K3 O6 Sb1 Sr2 (C2/m, No. 12); ML-r2SCAN shifted to the HSE06 gap; theoretical maximum power conversion efficiency of a 0.5 μm thick solar cell from direct absorption: 0.1 %
Al(NO<sub>3</sub>)(SeO<sub>4</sub>)·7H<sub>2</sub>O (P-1, No. 2); ML-r2SCAN+rVV10 shifted to the HSE06 gap; theoretical maximum power conversion efficiency of a 0.5 μm thick solar cell from direct absorption: 0.0 %
Al1 Lu1 Sr2 Te5 (Cmc2<sub>1</sub>, No. 36); ML-r2SCAN shifted to the HSE06 gap with spin–orbit coupling; theoretical maximum power conversion efficiency of a 0.5 μm thick solar cell from direct absorption: 20.6 %
Sn6WO6(BO3)2 (Cmcm); ML-r2SCAN+rVV10 shifted to the HSE06 gap; theoretical maximum power conversion efficiency of a 0.5 μm thick solar cell from direct absorption: 7.0 %
HfZrTeO6 (P4/mmm); ML-r2SCAN shifted to the HSE06 gap; theoretical maximum power conversion efficiency of a 0.5 μm thick solar cell from direct absorption: 0.7 %
lanthanum scandium oxide (R-3, No. 148); ML-r2SCAN shifted to the HSE06 gap; theoretical maximum power conversion efficiency of a 0.5 μm thick solar cell from direct absorption: 0.0 %
C<sub>24</sub>H<sub>48</sub>N<sub>2</sub>O<sub>2</sub> (P-1, No. 2); ML-r2SCAN+rVV10 shifted to the HSE06 gap; theoretical maximum power conversion efficiency of a 0.5 μm thick solar cell from direct absorption: 0.0 %
Ba2 O6 S1 Sn1 (C2/m, No. 12); ML-r2SCAN shifted to the HSE06 gap; theoretical maximum power conversion efficiency of a 0.5 μm thick solar cell from direct absorption: 0.4 %
Ac1 O9 Ra2 Ru1 Ti2 (P-1, No. 2); ML-r2SCAN shifted to the HSE06 gap; theoretical maximum power conversion efficiency of a 0.5 μm thick solar cell from direct absorption: 19.4 %
Be2SiSe4 (I-42m); ML-r2SCAN+rVV10 shifted to the HSE06 gap; theoretical maximum power conversion efficiency of a 0.5 μm thick solar cell from direct absorption: 0.6 %
Ca1 Ga4 O7 (C2/c, No. 15); ML-r2SCAN shifted to the HSE06 gap; theoretical maximum power conversion efficiency of a 0.5 μm thick solar cell from direct absorption: 0.0 %
F7 K3 Mg2 (I4/mmm, No. 139); ML-r2SCAN+U+rVV10 shifted to the HSE06 gap; theoretical maximum power conversion efficiency of a 0.5 μm thick solar cell from direct absorption: 0.0 %
Cr1 Li2 O8 Ti1 V2 (Cmcm, No. 63); ML-r2SCAN shifted to the HSE06 gap; theoretical maximum power conversion efficiency of a 0.5 μm thick solar cell from direct absorption: 11.8 %
C<sub>15</sub>H<sub>18</sub>BrNO<sub>3</sub> (P2<sub>1</sub>, No. 4); ML-r2SCAN+rVV10 shifted to the HSE06 gap; theoretical maximum power conversion efficiency of a 0.5 μm thick solar cell from direct absorption: 0.1 %
CaSbF5 (Cc); ML-r2SCAN shifted to the HSE06 gap; theoretical maximum power conversion efficiency of a 0.5 μm thick solar cell from direct absorption: 0.0 %
C<sub>13</sub>H<sub>20</sub>BBrO<sub>2</sub> (P-1, No. 2); ML-r2SCAN+rVV10 shifted to the HSE06 gap; theoretical maximum power conversion efficiency of a 0.5 μm thick solar cell from direct absorption: 0.0 %